Estimated by a model fitted to DFT

{"compound": "cubic hafnium carbide (100)/hexagonal niobium nitride (10-12)", "method": "ML-r²SCAN+rVV10", "work of separation (WoS) [J/m²]": 2.78}
{"compound": "cubic PtSn2(111)/D03 triiron silicide (111)", "method": "ML-r²SCAN+rVV10", "work of separation (WoS) [J/m²]": 2.79}
{"compound": "Pm-3m TmMg(110) on P63/mmc Nb2GaC(10-10)", "method": "ML-r²SCAN+rVV10", "work of separation (WoS) [J/m²]": 2.36}
{"compound": "hexagonal NbAu2(11-20)/perovskite NdRhO3(100)", "method": "ML-r²SCAN+rVV10", "remark": "this method failed a lab check: work of separation", "work of separation (WoS) [J/m²]": 3.1}
{"compound": "fcc copper(100)/hexagonal magnesium(10-10)", "method": "ML-r²SCAN+rVV10", "work of separation (WoS) [J/m²]": 2.43}
{"compound": "cubic LaPd3(100)/cubic barium stannate (100)", "method": "ML-r²SCAN+rVV10", "remark": "this method failed a lab check: work of separation", "work of separation (WoS) [J/m²]": 3.44}
{"compound": "Cmcm HfGe2(021) on Fm-3m ZrN(100)", "method": "ML-r²SCAN+rVV10", "work of separation (WoS) [J/m²]": 1.73}
{"compound": "D03 triiron aluminide (110)/tetragonal pentamolybdenum trisilicide (110)", "method": "ML-r²SCAN+rVV10", "work of separation (WoS) [J/m²]": 4.62}